Estimated by a model fitted to DFT

Q: What does ML-predicted r2SCAN+rVV10 give for an orthorhombic HfGeTe₄(010)/trigonal SrZn₂P₂(0001) stack?
A: The work of separation is 0.28 J m-2.

Q: What does ML-predicted r2SCAN+rVV10 give for Pm-3m MgAg(100) on P63/mmc Co(0001)?
A: The work of separation is 2.67 J m-2.

Q: What does ML-predicted r2SCAN+rVV10 give for a cubic BaSnO₃(100)/tetragonal NdSF(001) stack?
A: The work of separation is 1.08 J m-2.

Q: What does ML-predicted r2SCAN+rVV10 give for CoAl(110) in contact with RuSi(110) (caesium chloride type) (remark: this method has passed no lab check, and failed one on pairs that react)?
A: The work of separation is 4.22 J m-2.

Task: estimate the ML-predicted r2SCAN+rVV10 result for a cubic ScPt₃(100)/cubic ThN(100) stack.
Answer: work of separation 3.49 J m-2

Q: What does ML-predicted r2SCAN+rVV10 give for Pt(001) in contact with Ta-terminated Ta₂N(101̄1) (ε-Fe2N type) (remark: this method has passed no lab check, and failed one on pairs that react)?
A: The work of separation is 6.14 J m-2.

Q: What does ML-predicted r2SCAN+rVV10 give for a hexagonal Co(0001)/hexagonal Ti₂AlN(0001) stack?
A: The work of separation is 5.23 J m-2.

Task: estimate the ML-predicted r2SCAN+rVV10 result for a cubic Co₂FeAl(100)/tetragonal ZnSiAs₂(100) stack (remark: this method failed a lab check: work of separation).
Answer: work of separation 2.7 J m-2

Task: estimate the ML-predicted r2SCAN+rVV10 result for an orthorhombic Ti₉Se₂(010)/hexagonal Os(0001) stack.
Answer: work of separation 3.58 J m-2

Q: What does ML-predicted r2SCAN+rVV10 give for Sn(100) in contact with SnO₂(100) (rutile type) (remark: this method failed a lab check: a work of adhesion's change between two substrates)?
A: The work of separation is 0.86 J m-2.

Task: estimate the ML-predicted r2SCAN+rVV10 result for Fm-3m NiSi2(110) on P-43m Cu3TaS4(110) (remark: this method failed a lab check: work of separation).
Answer: work of separation 1.03 J m-2

Task: estimate the ML-predicted r2SCAN+rVV10 result for I41md TaAs(103) on P21212 Pd7Se4(100).
Answer: work of separation 2.09 J m-2